Estimated by a model fitted to DFT

Pt2Si(101) (I4/mmm)/Cu3TaTe4(110) (P-43m) interface
functional: estimated r2SCAN+rVV10
remark: this method failed a lab check: work of separation
work of interfacial separation: 1.04 J/m2

Re(0001) (P6_3/mmc)/Ba2CaWO6(101) (I4/m) interface
functional: estimated r2SCAN+rVV10
remark: this method failed a lab check: work of separation
work of interfacial separation: 0.67 J/m2

Co(111) (Fm-3m)/GeS(100) (Pnma) interface
functional: estimated r2SCAN+rVV10
remark: this method failed a lab check: work of separation
work of interfacial separation: 1.55 J/m2

MgCu2(111) (Fd-3m)/V(110) (Im-3m) interface
functional: estimated r2SCAN+rVV10
work of interfacial separation: 4.02 J/m2

Pm-3m TiRu(110) on Fd-3m LiGa(111)
functional: estimated r2SCAN+rVV10
work of interfacial separation: 2.59 J/m2

rock salt-type HfN(110)–Al(111) interface
functional: estimated r2SCAN+rVV10
remark: this method has passed no lab check, and failed one on pairs that react
work of separation (WoS): 3.23 J/m2

Zr(0001) (P6_3/mmc)/HfRu(110) (Pm-3m) interface
functional: estimated r2SCAN+rVV10
work of interfacial separation: 4.13 J/m2

Cu(110) (Fm-3m)/Mo3B2(100) (P4/mbm) interface
functional: estimated r2SCAN+rVV10
work of interfacial separation: 4.24 J/m2

V8N(100) (P4_2/mnm)/SnTe(100) (Fm-3m) interface
functional: estimated r2SCAN+rVV10
remark: this method failed a lab check: work of separation
work of interfacial separation: 2.78 J/m2

Tc(10-11) (P6_3/mmc)/BiGaO3(100) (Pcca) interface
functional: estimated r2SCAN+rVV10
remark: this method failed a lab check: work of separation
work of interfacial separation: 2.35 J/m2

Ti2AlN(0001) (P6_3/mmc)/FeGa3(111) (P4_2/mnm) interface
functional: estimated r2SCAN+rVV10
remark: this method failed a lab check: work of separation
work of interfacial separation: 3.81 J/m2

Cmcm BaPd(010) on I4/mmm In(001)
functional: estimated r2SCAN+rVV10
work of interfacial separation: 1.26 J/m2

Rb2O(100) (Fm-3m)/MgF2(100) (P4_2/mnm) interface
functional: estimated r2SCAN+rVV10
work of interfacial separation: 0.25 J/m2

CoGa(111) (Pm-3m)/PtIn2(111) (Fm-3m) interface
functional: estimated r2SCAN+rVV10
work of interfacial separation: 2.35 J/m2

I4/mcm Fe2B(001) on Fm-3m Cs2TeCl6(100)
functional: estimated r2SCAN+rVV10
remark: this method failed a lab check: work of separation
work of interfacial separation: 0.4 J/m2

SmRh(111) (Pm-3m)/Na(100) (Im-3m) interface
functional: estimated r2SCAN+rVV10
work of interfacial separation: 1.36 J/m2

Pt3Sn(111) on LaInO3(100) (orthorhombic perovskite structure)
functional: estimated r2SCAN+rVV10
remark: this method failed a lab check: a work of adhesion's change between two substrates
work of separation (WoS): 1.43 J/m2

TbZn(111) (Pm-3m)/Ta5N6(0001) (P6_3/mcm) interface
functional: estimated r2SCAN+rVV10
work of interfacial separation: 3.73 J/m2

P63/mmc Lu(0001) on Fm-3m Rb2TeCl6(111)
functional: estimated r2SCAN+rVV10
remark: this method failed a lab check: work of separation
work of interfacial separation: 2.97 J/m2

CrB4(100) (Pnnm)/Zr3Si(110) (P4_2/n) interface
functional: estimated r2SCAN+rVV10
work of interfacial separation: 5.61 J/m2

Cu3Au(110) (Pm-3m)/Pd2B(101) (Pnnm) interface
functional: estimated r2SCAN+rVV10
work of interfacial separation: 2.8 J/m2

WC(10-10) (P-6m2)/TiSi2(010) (Fddd) interface
functional: estimated r2SCAN+rVV10
work of interfacial separation: 3.78 J/m2

Ba2ZnSb2(110) (Ibam)/Sr4As2O(110) (I4/mmm) interface
functional: estimated r2SCAN+rVV10
work of interfacial separation: 0.78 J/m2

PdTe(10-10) (P6_3/mmc)/NaBr(110) (Fm-3m) interface
functional: estimated r2SCAN+rVV10
remark: this method failed a lab check: work of separation
work of interfacial separation: 0.33 J/m2